Calculated results with some random noise added

| crystal | symmetry | case | method | remark | migration barrier (in all three dimensions) [eV] |
|---|---|---|---|---|---|
| 3C-silicon carbide | F-43m | Br_i migration, singly positive | approximate HSE06 | r2SCAN's barrier changed by -0.31 eV from the smaller supercell to the larger, so it may not be converged in the cell's size; In r2SCAN a form with the displaced host atom further from the guest, or the host further rearranged, lies up to 0.4 eV below the lowest compact form | 1.15 |
| zinc-blende boron nitride | F-43m | Cu_i migration, singly positive | approximate r²SCAN | - | 0.66 |